Within ML-r2SCAN, the (010) surface of Zr3Nb2C4 (C2/m) is found to have a work function φ of 3.50 eV.
The (21-30) surface of MnRu3 (P63/mmc) was studied in ML-r2SCAN, where its work function φ equals 4.45 eV.
A (102)-oriented surface of BiCuSiTi (#129) was studied in ML-r2SCAN, where its work function φ equals 4.29 eV.
Within ML-r2SCAN, a (11-24)-oriented surface of B4ErHf (#191) is found to have a work function φ of 3.50 eV.